Note: every value here is a machine-learned estimate of the named method's result; none was calculated or measured. Some random noise has been added.

For the pair binding strength (energy by which the neutral pair lies below its separate neutral constituents) for monolayer WS2 containing one Co atom adsorbed on the sheet and the Bi-on-S substitution as nearest neighbours, the ML-estimated HSE06 value is 1.5 eV.
For reference, the ML-estimated HSE06 pair binding energy for the H_O substitutional defect immediately neighbouring Sb occupying one O site in CeO2 (Fm-3m) (remark: all defects neutral) is 0.25 eV.
In the case of the nearest-neighbour configuration of an interstitial Ru atom and substitutional Au on the Ce site in fluorite CeO2, the pairing energy (isolated neutral defects minus neutral pair, positive if bound) from ML-estimated HSE06 is 4.03 eV.
ML-estimated HSE06 neutral complex binding energy for the defect formed when an empty Ti lattice site captures interstitial Fe in rutile TiO2: about 6.74 eV.
Next is the Pd-on-Sn substitution and a single O vacancy on neighbouring sites in SnO (P4/nmm) (remark: all defects neutral), where ML-estimated HSE06 puts the defect-defect binding energy at 2.02 eV.
For Cl substituting for Se immediately neighbouring the F_Se substitutional defect in zinc-blende ZnSe, the binding energy (separated minus paired, all defects neutral) at the ML-estimated HSE06 level of theory is 0.6 eV.
For zinc-blende AlAs in which the V_Al defect has captured interstitial Co, we find the ML-estimated HSE06 binding energy (separated minus paired, all defects neutral) to be 4.25 eV.
Density functional theory with ML-estimated HSE06 puts the pair stabilization energy (energy saved by combining two neutral defects into a neutral complex) for Pd at an interstitial site as a nearest neighbour of Pt substituting for Si in SiC (F-43m) at 2.7 eV.
The ML-estimated HSE06 prediction for the pairing energy (isolated neutral defects minus neutral pair, positive if bound) of Si at a site normally held by Ca and one vanadium atom in an interstitial position side by side in CaF2 is 1.0 eV.
For the pairing energy (isolated neutral defects minus neutral pair, positive if bound) for zinc-blende ZnS with a vacancy on the S sublattice sitting right next to an interstitial Ta atom, the ML-estimated HSE06 value is about 3.2 eV.
Going by ML-estimated HSE06, the binding energy (energy released when two neutral defects form a neutral pair) for GaP containing Bi occupying one Ga site and one Zr atom in place of a host Ga atom as nearest neighbours should be 0.62 eV.
